Estimated by a model fitted to DFT

According to ML-r2SCAN, N_C with a neighbouring V_C, q = 0 in SiC (3C) has a migration barrier of 3.88 eV.
At the ML-predicted r2SCAN level, the +2 state of Ag in interstitial configuration in HfO2 (polar orthorhombic) shows a long-range migration barrier of 1.67 eV.
At the surrogate r2SCAN level, W substituting In and migrating via a In vacancy in the 0 charge state in zinc-blende InP shows a migration barrier of 2.24 eV.
According to ML-estimated HSE06, interstitial strontium diffusion in ZrO2 (P42/nmc) (tetragonal, charge +2) has a long-range migration barrier of 1.83 eV.